Estimates for ideal, clean interfaces

Within ML-r2SCAN+rVV10, ThIr5(10-10) on a rhombohedral MoS2(0001) substrate (remark: this method failed a lab check: work of separation) is found to have a work of interfacial separation of 1.7 J m⁻².